Output of a DFT surrogate for known or invented materials

When the LuB2/β-Ga2O3(010) contact is calculated with ML-r²SCAN with HSE06 band edges (remark: this method failed a lab check), the hole barrier is 4.17 eV.
We ran ML-r²SCAN with HSE06 band edges on the RhBi2/6H-SiC(0001) contact (remark: this method failed a lab check) and found that its hole barrier is 1.77 eV.
When the ZrMo2/Si(111) contact, with Sb segregation is calculated with ML-r²SCAN with HSE06 band edges (remark: this method failed a lab check), the hole barrier is 0.80 eV.
We ran ML-r²SCAN with HSE06 band edges on TiCr2 on F-terminated diamond(110) (remark: this method failed a lab check) and found that its hole barrier is 4.35 eV.
We ran ML-r²SCAN with HSE06 band edges on ScZn12 on 4H-SiC(0001) (remark: this method failed a lab check) and found that its hole barrier is 1.70 eV.
When Ni2Ga3 on diamond(110) is calculated with ML-r²SCAN with HSE06 band edges (remark: this method failed a lab check), the hole barrier is 0.99 eV.
When PdTe on Si(001), with segregated Ag is calculated with ML-r²SCAN with HSE06 band edges (remark: this method failed a lab check), the hole barrier is 0.51 eV.
We ran ML-r²SCAN with HSE06 band edges on the CoP/InP(110) contact (remark: this method failed a lab check) and found that its hole barrier is 1.05 eV.
When the TiCu2Al/Ge(001) contact is calculated with ML-r²SCAN with HSE06 band edges (remark: this method failed a lab check), the hole barrier is 0.22 eV.
We ran ML-r²SCAN with HSE06 band edges on the V2AlC/CdTe(110) contact (remark: this method failed a lab check) and found that its hole barrier is 1.30 eV.
We ran ML-r²SCAN with HSE06 band edges on the CuGa2/InP(001) contact (remark: this method failed a lab check) and found that its hole barrier is 0.96 eV.
When the YIn3/Si(001) contact, with Mg segregation is calculated with ML-r²SCAN with HSE06 band edges (remark: this method failed a lab check), the hole barrier is 0.96 eV.
We ran ML-r²SCAN with HSE06 band edges on ErAu on GaSb(110) (remark: this method failed a lab check; 4f levels left out) and found that its hole barrier is 0.32 eV.
We ran ML-r²SCAN with HSE06 band edges on Er3Si5 on c-BN(001) (remark: this method failed a lab check; 4f levels left out) and found that its hole barrier is 2.64 eV.
We ran ML-r²SCAN with HSE06 band edges on the AuCu3/Si(111) contact, with Te segregation (remark: this method failed a lab check) and found that its hole barrier is 0.68 eV.
When the CoSn2/Si(001) contact is calculated with ML-r²SCAN with HSE06 band edges (remark: this method failed a lab check), the hole barrier is 0.51 eV.